Surrogate-model predictions

I4/mmm VNi3(001) on Fm-3m Co(110) by ML-r2SCAN+rVV10 => interfacial work of separation 4.96 J/m²
P6_3/mmc RhTe(10-10) on top of P-43m Cu3TaTe4(110) by ML-r2SCAN+rVV10 (remark: this method failed a lab check: work of separation) => interfacial work of separation 0.71 J/m²
R-3m CaCN2(01-12) on top of R-3m NaLuS2(10-14) by ML-r2SCAN+rVV10 => interfacial work of separation 0.57 J/m²
P4mm BaTiO3(110) on Fm-3m K2Te(111) by ML-r2SCAN+rVV10 => interfacial work of separation 0.28 J/m²
P4_2/mnm Bi2MgO6(110) on top of Pm-3m KMgF3(110) by ML-r2SCAN+rVV10 => interfacial work of separation 1.06 J/m²
HfO2(210) (polar orthorhombic hafnia structure) covered by La(001) by ML-r2SCAN+rVV10 (remark: this method failed a lab check: a work of adhesion's change between two substrates) => interfacial work of separation 1.74 J/m²
F-43m TiPtGe(110) on top of R-3m KPrS2(10-14) by ML-r2SCAN+rVV10 => interfacial work of separation 1.18 J/m²
P6_3/mmc WS2(0001) on top of I-42d ZnSnP2(101) by ML-r2SCAN+rVV10 => interfacial work of separation 0.25 J/m²
Fm-3m NiSi2(111) on top of Pm-3m TmIn3(111) by ML-r2SCAN+rVV10 => interfacial work of separation 1.95 J/m²
Pm-3m TbHg(111) on R-3m KLaTe2(0001) by ML-r2SCAN+rVV10 (remark: this method failed a lab check: work of separation) => interfacial work of separation 0.73 J/m²
P4/mmm TiAl(101) on Pnma ZrPtGe(101) by ML-r2SCAN+rVV10 => interfacial work of separation 3.39 J/m²
P63/mmc Cr2AlC(0001) on I4/mmm TiAl3(112) by ML-r2SCAN+rVV10 => interfacial work of separation 5.13 J/m²
P4/mmm TiAl(110) on top of Pm-3m ScRh3(100) by ML-r2SCAN+rVV10 => interfacial work of separation 6.48 J/m²
Pmmn RuB2(110) on top of I-42m V3S(110) by ML-r2SCAN+rVV10 => interfacial work of separation 3.59 J/m²
P6_3/mmc Ru(0001) on top of Fm-3m LuS(100) by ML-r2SCAN+rVV10 => interfacial work of separation 2.55 J/m²
R-3c Al2O3(0001) on top of F-43m InSb(111)B by ML-r2SCAN+rVV10 => interfacial work of separation 1.16 J/m²
V-terminated V2AlC(0001) (211 MAX structure) covered by Ca(001) by ML-r2SCAN+rVV10 (remark: this method has passed no lab check, and failed one on pairs that react) => interfacial work of separation 2.11 J/m²
Pm-3m ScPd3(110) on P6322 Ni3N(0001) by ML-r2SCAN+rVV10 => interfacial work of separation 3.5 J/m²
P63/mmc Re(0001) on Im-3m Li(110) by ML-r2SCAN+rVV10 => interfacial work of separation 2.45 J/m²
Fd-3m Bi2Ir2O7(100) on top of Im-3m Ta(100) by ML-r2SCAN+rVV10 => interfacial work of separation 5.04 J/m²
Fm-3m ZrO2(110) on top of P3_121 GeO2(10-11) by ML-r2SCAN+rVV10 => interfacial work of separation 2.06 J/m²
Pm-3m YPt3(111) on top of Pbam Ca2SnO4(010) by ML-r2SCAN+rVV10 (remark: this method failed a lab check: work of separation) => interfacial work of separation 2.12 J/m²
R-3c LaCuO3(01-12) on top of I4/mmm K2MgH4(001) by ML-r2SCAN+rVV10 (remark: this method failed a lab check: work of separation) => interfacial work of separation 1.97 J/m²
I4/mcm Pt3Ge(101) on top of P4/mmm CoPt(001) by ML-r2SCAN+rVV10 => interfacial work of separation 3.98 J/m²
Pm-3m VTc(110) on top of Pmn2_1 Cu3PSe4(010) by ML-r2SCAN+rVV10 (remark: this method failed a lab check: work of separation) => interfacial work of separation 2.89 J/m²
MgB-terminated MgB2(10−14) (aluminium diboride structure) covered by Ir(111) by ML-r2SCAN+rVV10 (remark: this method has passed no lab check, and failed one on pairs that react) => interfacial work of separation 3.6 J/m²
P2/c InNbO4(010) on top of P2_12_12_1 Ag2GeO3(010) by ML-r2SCAN+rVV10 => interfacial work of separation 1.47 J/m²
Cmcm YGe3(010) on P-3m1 NiTe2(0001) by ML-r2SCAN+rVV10 => interfacial work of separation 1.79 J/m²
R-3m PtTe(0001) on Pnnm CaBr2(010) by ML-r2SCAN+rVV10 (remark: this method failed a lab check: work of separation) => interfacial work of separation 0.19 J/m²
Cmcm TiSi2(010) on top of Fd-3m CoAl2O4(100) by ML-r2SCAN+rVV10 (remark: this method failed a lab check: work of separation) => interfacial work of separation 2.27 J/m²
P-62m Yb3Si5(10-11) on top of Fm-3m ErAs(100) by ML-r2SCAN+rVV10 => interfacial work of separation 1.24 J/m²
P63/mmc V2AlC(10-10) on Fm-3m Cu(110) by ML-r2SCAN+rVV10 => interfacial work of separation 2.29 J/m²